Learned estimates of DFT results for materials that may not exist

We ran ML-r2SCAN+rVV10 with HSE06 band edges on a tetragonal Mo2B(001)/tetragonal CuInSe2(110) stack (remark: this method failed a lab check) and found that its ΦBn is -0.28 eV. We ran ML-HSE06 on Ca7CdIn16Te16Se16 [Cccm] and found that its electronic dielectric constant is 6.74. When melt-quenched amorphous (La0.75Al0.25)2O3 is calculated with ML-HSE06 (remark: a learned potential made the glass), the predicted bandgap energy with band tails included is 4.90 eV. When melt-quenched amorphous antimony-tellurium-selenium (29 at.% Sb, 40 at.% Te and 31 at.% Se) is calculated with ML-r2SCAN with HSE06's shift (remark: a learned potential made the glass; this method failed a lab check), the predicted Tauc gap is 0.77 eV.